Learned estimates of DFT results for possibly hypothetical materials (not calculations):

* Be2Al3BS8 (C2, No. 5): ML-DD-RSH-CAM with spin-orbit coupling predicted band gap 4.0 eV
* GdLu2H3O3 (P1, No. 1): ML-HSE06 predicted band gap 4.7 eV